Values estimated by a neural network for possibly hypothetical materials (not calculations):

Calculations on Tl2HCl3F2 (P1) with ML-r²SCAN+rVV10 yield an estimated bandgap of 3.40 eV.
With ML-r²SCAN and HSE06, we obtain for rhombohedral Rb₂Hg₃ZrF₁₂ (R3̄m) an electronic contribution to the dielectric constant of 2.34.
With ML-HSE06 + SOC, we obtain for the InP–MgSe heterointerface grown on InP(001) (remark: this method failed a lab check) a conduction band offset of MgSe with respect to InP of 0.79 eV.
Calculations on Fe(110) bonded to CeO₂(111) with ML-r²SCAN+rVV10 with HSE06 band edges yield a Φ_Bn of 0.72 eV.